Calculated results with some random noise added

polar orthorhombic HfO2, H_i interstitial beside the oxygen vacancy | approximate HSE06 (remark: the atom fills the vacancy) | +1/-1 charge-state transition energy above the VBM: 4.91 eV